Properties predicted by machine learning for real and hypothetical materials.

Formula, Space group, Method, Predicted E_g [eV]
Nb3Mo4, P21/m, ML-r2SCAN+rVV10, 0.00